Task: estimate the ML-r²SCAN result for tetragonal RuZrIP2 (I-4m2).
Answer: ρλ product along the best axis 18 ×10⁻¹⁶ Ω m²

Q: What does ML-r²SCAN give for TiTa4Mn5 (P4/mmm)?
A: The ρλ product along the best axis is 13 ×10⁻¹⁶ Ω m².

Q: What does ML-r²SCAN give for tetragonal copper cadmium manganese selenide (CuCd2MnSe4) (I-42m)?
A: The ρλ product along the best axis is 34 ×10⁻¹⁶ Ω m².

Q: What does ML-r²SCAN give for monoclinic intermetallic Ti2NbPd8 (C2/m)?
A: The ρλ product along the best axis is 16 ×10⁻¹⁶ Ω m².

Q: What does ML-r²SCAN give for tetragonal Ir2LaB2C (I4/mmm)?
A: The ρλ product along the best axis is 12 ×10⁻¹⁶ Ω m².

Q: What does ML-r²SCAN give for tetragonal calcium lithium phosphide (Ca2Li6P5) (I4/mmm)?
A: The ρλ product along the best axis is 29 ×10⁻¹⁶ Ω m².

Q: What does ML-r²SCAN give for orthorhombic hafnium iron silicide (Hf2FeSi3) (Amm2)?
A: The ρλ product along the best axis is 23 ×10⁻¹⁶ Ω m².

Q: What does ML-r²SCAN give for monoclinic intermetallic Lu2Be3Pd4 (P21/c)?
A: The ρλ product along the best axis is 16 ×10⁻¹⁶ Ω m².